Approximate values from a learned model for real and hypothetical materials (not simulated directly).

rhombohedral Sr3WO6 (tristrontium tungstate) (R-3), F at the O position (F(O)) by ML-HSE06 (remark: further charges may be stable) → charge-state transition level (+/0) referenced to the VBM 3.8 eV